| compound | symmetry | case | functional | remark | result |
|---|---|---|---|---|---|
| Cu$_{3}$Au(111)/CuAl2-structured Ta$_{2}$B(101) interface | - | - | ML-r2SCAN+rVV10 | this method failed a lab check | interface separation energy 3.76 J/m^2 |
| Ca3Al2As4 | C2/c | Ti on Al's site | ML-r2SCAN with HSE06 band edges | further charges may be stable | (0/−) charge transition level above the VBM 1.23 eV |
| (101)-oriented intermetallic HfZn$_{2}$Pt surface | #123 | - | ML-PBEsol | - | surface energy σ 1.78 J/m^2 |
| Y9AlGe3S21 | R3 | neutral Al vacancy, Al-rich | ML-r2SCAN+rVV10 | - | formation energy 5.85 eV |
| MgCd2TeSe2 | I-4m2 | (112) surface, from the bulk band edges | ML-r2SCAN+rVV10 | - | ionization potential 5.88 eV |
| neodymium tungstate (Nd$_{2}$W$_{3}$O$_{12}$) | #230 | - | ML-r2SCAN0 | - | high-frequency dielectric constant ε$_{∞}$ 2.63 |
| MgTb$_{2}$S$_{4}$ (magnesium terbium sulfide) | #82 | - | ML-r2SCAN+rVV10 | - | formation energy per atom -2.15 eV per atom |
| amorphous Ta51Sb15Y29Sn5 | - | - | ML-r2SCAN+rVV10 | a learned potential made the glass | energy of formation -0.13 eV per atom |
| intermetallic La$_{4}$Ga$_{3}$ | #220 | - | ML-r2SCAN | - | formation energy per atom -0.55 eV per atom |
| TaSe$_{2}$–single-layer TiS$_{3}$ interface | - | - | ML-r2SCAN+rVV10 with HSE06 band edges | this method failed a lab check | electron Schottky barrier 0.79 eV |
| interface of β-AlGaO$_{3}$ with β-AlGa$_{0.75}$In$_{0.25}$O$_{3}$ on a (010) β-Al$_{0.25}$Ga$_{1.75}$O$_{3}$ substrate | - | - | an ML model of a dielectric-dependent hybrid with spin–orbit coupling | this method failed a lab check | electron barrier from β-AlGaO$_{3}$ into β-AlIn$_{0.25}$Ga$_{0.75}$O$_{3}$ -0.50 eV |
| crystalline AuY on a-HfO$_{2}$, interfacial oxygen 2 nm⁻² | - | - | ML-r2SCAN | a learned potential made the glass | work of adhesion W$_{ad}$ for rigid separation 3.65 J/m^2 |